Surrogate-model predictions

ML-estimated r2SCAN+rVV10 run on orthorhombic Ni2Ge(001) on rhombohedral ZnTiO3(10-14) (remark: this method failed a lab check: work of separation) finished: work per unit area to separate the interface into two free surfaces = 1.64 J/m2